{"compound": "InGaAs (In content 37.5%)/AlAsP (P content 81.25%) interface on a (001) GaAs substrate", "method": "ML-HSE06 with spin–orbit coupling", "remark": "this method failed a lab check", "hole barrier from the first layer into the second [eV]": 0.97}
{"compound": "YBiNi2O6", "space_group": "R3, no. 146", "method": "ML-DFT-HSE06", "electronic permittivity": 4.88}
{"compound": "Na4CaP2", "space_group": "R-3m", "system": "(10-10) surface", "method": "ML-DFT-r2SCAN", "surface energy [J/m²]": 0.46}
{"compound": "Ca2IrIn", "space_group": "Amm2, no. 38", "method": "ML-DFT-r2SCAN", "plasma frequency [eV]": 3.57}
{"compound": "SrZnO", "space_group": "P6/mmm, no. 191", "system": "(20-21) face", "method": "ML-DFT-r2SCAN", "surface energy [J/m²]": 0.64}
{"compound": "ErLiSe2", "space_group": "P-42_1m, no. 113", "system": "(001) face", "method": "ML-DFT-r2SCAN", "remark": "4f levels left out", "ionization potential [eV]": 5.18}
{"compound": "InAlP (In content 37.5%)/HgCdS (Hg content 25%) interface on a (001) In0.5625Al0.4375P substrate", "method": "ML-HSE06 with spin–orbit coupling", "remark": "this method failed a lab check", "hole barrier from the first layer into the second [eV]": 0.41}
{"compound": "GeSn (Sn content 3.125%)/Hg0.125Mg0.875S0.9375Te0.0625 interface on a (110) Ge substrate", "method": "ML-HSE06 with spin–orbit coupling", "remark": "this method failed a lab check", "hole barrier from the first layer into the second [eV]": 2.25}
{"compound": "HgZnS2", "space_group": "I-42d", "system": "(100) surface", "method": "ML-DFT-r2SCAN", "surface energy [J/m²]": 0.43}
{"compound": "Sr2Pd2Zn3", "space_group": "C2/m, no. 12", "method": "ML-DFT-r2SCAN", "bulk modulus [GPa]": 56}
{"compound": "I4_1/a CaZnF4(001) on top of Fd-3m Gd2Ti2O7(100)", "method": "ML-r2SCAN+rVV10 with HSE06 band edges", "remark": "4f levels left out", "valence offset (film less substrate) [eV]": -2.13}
{"compound": "As3ON", "space_group": "C2/m", "system": "(100) surface", "method": "ML-DFT-r2SCAN", "surface energy [J/m²]": 0.07}